Surrogate-model predictions

Q: What does surrogate r2SCAN+rVV10 give for wurtzite-structured BeO(11$\bar{2}$0) covered by Hf(0001) (remark: this method failed a lab check: a work of adhesion's change between two substrates)?
A: The work of separation is 1.22 J/m².

Task: estimate the surrogate r2SCAN+rVV10 result for MgAg(110) [Pm$\bar{3}$m] with a PdSi(111) [Pnma] overlayer.
Answer: work of separation 2.16 J/m²

Q: What does surrogate r2SCAN+rVV10 give for P-4m2 Si3Ge(210) [diamond structure (310)] on P4/nmm AgLaOS(001)?
A: The work of separation is 1.65 J/m².

Q: What does surrogate r2SCAN+rVV10 give for Ni$_3$Se$_2$(01$\bar{1}$2) [R32] with a Pd(111) [Fm$\bar{3}$m] overlayer?
A: The work of separation is 2.05 J/m².

Q: What does surrogate r2SCAN+rVV10 give for Pt3Sn(111) on Pb-ended PbTiO3(100) (tetragonal perovskite structure) (remark: this method failed a lab check: a work of adhesion's change between two substrates)?
A: The work of separation is 0.85 J/m².

Q: What does surrogate r2SCAN+rVV10 give for NdMg$_2$(110) [Fd$\bar{3}$m] with a LuRh$_2$(110) [Fd$\bar{3}$m] overlayer?
A: The work of separation is 3.28 J/m².

Q: What does surrogate r2SCAN+rVV10 give for B$_6$P(0001) [R$\bar{3}$m] with a SrMg$_2$N$_2$(0001) [P$\bar{3}$m1] overlayer?
A: The work of separation is 2.05 J/m².

Q: What does surrogate r2SCAN+rVV10 give for CaMg$_2$Bi$_2$(0001) [P$\bar{3}$m1] with a Ni$_3$Si(111) [Pm$\bar{3}$m] overlayer (remark: this method failed a lab check: work of separation)?
A: The work of separation is 1.87 J/m².